{"formula": "amorphous TaLaSiON (18.5 at.% Ta, 10.5 at.% La, 7.3 at.% Si, 38.2 at.% O and 25.5 at.% N)", "xc": "an ML model of a learned potential", "ρ [g/cm³]": 6.09}
{"formula": "amorphous silicon lanthanum aluminum oxide (Si0.73La0.22Al0.05O1.865)", "xc": "an ML model of a learned potential", "ρ [g/cm³]": 3.17}
{"formula": "amorphous As-Te-Si-Ga (26 at.% Te, 9 at.% Si and 7 at.% Ga, balance As)", "xc": "an ML model of a learned potential", "ρ [g/cm³]": 4.78}
{"formula": "amorphous As13Ge14Si7Te66", "xc": "an ML model of a learned potential", "ρ [g/cm³]": 5.10}
{"formula": "amorphous silicon magnesium strontium oxide (Si0.55Mg0.43Sr0.02O1.55)", "xc": "an ML model of a learned potential", "ρ [g/cm³]": 2.60}
{"formula": "amorphous Y53As47 oxide", "xc": "an ML model of a learned potential", "ρ [g/cm³]": 4.58}
{"formula": "amorphous silicon lanthanum tantalum oxide (Si0.36La0.37Ta0.27O1.95)", "xc": "an ML model of a learned potential", "ρ [g/cm³]": 5.45}
{"formula": "amorphous Te-Si-Sb (21 at.% Si and 10 at.% Sb, balance Te)", "xc": "an ML model of a learned potential", "ρ [g/cm³]": 4.86}